Crystal & Space group & System & Functional & Remark & Result \\
\hline
1L tin diselenide contacted by cobalt disilicide (111) & - & - & ML-r2SCAN+rVV10 & - & rigid work of separation 1.2 J/m2 \\
Cu$_{6}$NbVTe$_{8}$ & P$\bar{4}$2m & point defect Si$_{V}$ & ML-HSE06 hybrid DFT & further charges may be stable & acceptor ionization energy (0/-1) 0.2 eV \\
non-crystalline Si$_{0.64}$Al$_{0.23}$Ti$_{0.13}$O$_{1.885}$ & - & - & ML-r2SCAN+rVV10 & a learned potential made the glass & per-atom formation energy -3.0 eV/atom \\
Ca4LaO(BO3)3 & Cm & Li on Ca's site & ML-DD-RSH-CAM & further charges may be stable & acceptor ionization energy (0/-1) 2.3 eV \\
SrOs$_{4}$Sb$_{12}$ & Im$\bar{3}$ & Os_Sr + Sr_Os antisite pair, charge: 0 & ML-r2SCAN meta-GGA & - & site-exchange energy for two neighboring atoms 5.0 eV \\
a-Zr$_{0.7}$Ti$_{0.3}$O$_{2}$/4H-SiC & - & - & ML-r2SCAN with hybrid band edges & a learned potential made the glass; this method failed a lab check & CBO (insulator relative to the semiconductor) 0.0 eV \\
WIr on InAlAs2(001) & - & - & ML-r2SCAN meta-GGA & - & specific interfacial energy 1.3 J/m2 \\
1L platinum diselenide contacted by niobium nitride (100) & - & - & ML-r2SCAN+rVV10 & - & rigid work of separation 1.5 J/m2 \\
NH$_{4}$AgMoS$_{4}$ & I$\bar{4}$ & - & ML-HSE06 hybrid DFT & - & high-frequency dielectric constant 5.2 \\
Ca$_{8}$AuP$_{5}$ & I$\bar{4}$ & - & ML-r2SCAN meta-GGA & - & conduction-band effective mass 2.4 m0 \\
In0.8125Al0.1875P/In0.875Ga0.125As0.125P0.875 on InP(110) & - & - & ML-HSE06+SOC & this method failed a lab check & VBM of the first layer relative to the second layer -0.1 eV \\
BaPd$_{2}$Sn & Pnma & - & ML-r2SCAN+rVV10 & - & B$_{0}$ 69 GPa \\
Mg$_{2}$NaN$_{2}$ & P$\bar{6}$2m & (20$\bar{2}$1) face & ML-RPBE & - & E$_{ads}$(H) from RPBE -1.1 eV \\
film of orthorhombic barium bromide (001) on rhombohedral KDyS$_{2}$ (0001) & - & - & ML-r2SCAN+rVV10 & this method failed a lab check & W$_{sep}$ 0.6 J/m2 \\
orthorhombic calcium stannate & - & - & ML-r2SCAN, quasi-harmonic to first order & - & mean linear thermal expansion coefficient at 300 K from r2SCAN 8 ×10⁻⁶ K⁻¹ \\
La$_{2}$CoPt$_{3}$Si$_{4}$ & P$\bar{4}$m2 & - & ML-r2SCAN meta-GGA & - & G 68 GPa \\
CrPt$_{5}$Sb & P4/mmm & (103) face & ML-r2SCAN meta-GGA & - & work function φ 5.0 eV \\
Sr$_{3}$AcPSe$_{3}$ & I$\bar{4}$3m & point defect V$_{Se}^{×}$, Se-rich & ML-r2SCAN+rVV10 & - & energy of formation 5.1 eV \\
YAlGeAg & P$\bar{3}$m1 & - & ML-r2SCAN+rVV10 & - & predicted band gap 0.0 eV \\
LaThRu$_{2}$ & I$\bar{4}$m2 & (001) face & ML-r2SCAN meta-GGA & - & surface energy σ 0.9 J/m2 \\
a-B$_{8}$Co$_{61}$Fe$_{15}$Zr$_{16}$ & - & - & ML-r2SCAN meta-GGA & a learned potential made the glass; the modulus is about 15% above a fully relaxed glass's & Young's modulus E 139 GPa \\
fcc indium & - & dilute Cr impurity & ML-r2SCAN meta-GGA & - & solution enthalpy referenced to the pure solute element 0.8 eV \\
crystalline MoAlN$_{2}$/a-HfO$_{2}$ stack, with 4.5 O/nm² at the interface & - & - & ML-r2SCAN meta-GGA & a learned potential made the glass & unrelaxed work of adhesion 4.6 J/m2 \\
Nb$_{9}$Cu$_{7}$Sn$_{4}$O$_{13}$ & P$\bar{1}$ & - & ML-r2SCAN+rVV10 & - & predicted band gap 0.0 eV \\